Compound  Functional  Remark  Electron barrier [eV]
Au(111)–1L TiS₃ interface  ML-r2SCAN+rVV10 with HSE06 band edges  this method failed a lab check  0.28
Sn(101)–1L ZrS₂ interface  ML-r2SCAN+rVV10 with HSE06 band edges  this method failed a lab check  0.32
NiAl(110)–1L SnSe₂ interface  ML-r2SCAN+rVV10 with HSE06 band edges  this method failed a lab check  0.36
Ti₂CCl₂–1L WSi₂N₄ interface  ML-r2SCAN+rVV10 with HSE06 band edges  this method failed a lab check  2.00
ZrC(100)–1L MoSi₂N₄ interface  ML-r2SCAN+rVV10 with HSE06 band edges  this method failed a lab check  0.18
Co(10-10)–1L α-In₂Se₃ (tetrahedral In down) interface  ML-r2SCAN+rVV10 with HSE06 band edges  this method failed a lab check  0.20
Rh(110)–1L BiOBr interface  ML-r2SCAN+rVV10 with HSE06 band edges  this method failed a lab check  -0.42
ZrTe₂–1L GeSe interface  ML-r2SCAN+rVV10 with HSE06 band edges  this method failed a lab check  1.64
Sb(0001)–1L ZrSe₂ interface  ML-r2SCAN+rVV10 with HSE06 band edges  this method failed a lab check  0.21
monolayer MoTe2 on TaSe2  ML-r2SCAN+rVV10 with HSE06 band edges  this method failed a lab check  1.37
In(001)–1L SnSe₂ interface  ML-r2SCAN+rVV10 with HSE06 band edges  this method failed a lab check  0.05
TaS₂–1L SnSe interface  ML-r2SCAN+rVV10 with HSE06 band edges  this method failed a lab check  1.57